# Neural-network predictions for possibly hypothetical materials

monoclinic Zn3Mo2O8(SO3) (space group C2/m) by ML-r2SCAN+U => static dielectric constant 11.3
triclinic TiZnNiMoO7 (space group P-1) by ML-r2SCAN+U => static dielectric constant 25.4
hexagonal YBr3 (space group P6_3/m) by ML-r2SCAN and r2SCAN+rVV10 => static dielectric constant 7.7
trigonal Ba3Sr2Ca4Te9 (space group P3m1) by ML-r2SCAN and r2SCAN+rVV10 => static dielectric constant 11.8
Sr2AlNbO6 (space group Fm-3m) by ML-DFT (r2SCAN) => static dielectric constant 27.1
orthorhombic Sb3AsS6 (space group Pmc2_1) by ML-r2SCAN and r2SCAN+rVV10 => static dielectric constant 81
tetragonal BaSn2ClF5 (space group P4/nmm) by ML-DFT (r2SCAN) => static dielectric constant 27.9
orthorhombic Rb3CuS2 (space group Pnma) by ML-r2SCAN and HSE06 => static dielectric constant 6.6